Estimated by a model fitted to DFT

Mo₃Te₄(011̄2)/VTc(110) by ML-predicted r2SCAN+rVV10 => work of separation 1.7 J/m²
Im-3m K(111) on P63/mmc Be(0001) by ML-predicted r2SCAN+rVV10 => work of separation 1.18 J/m²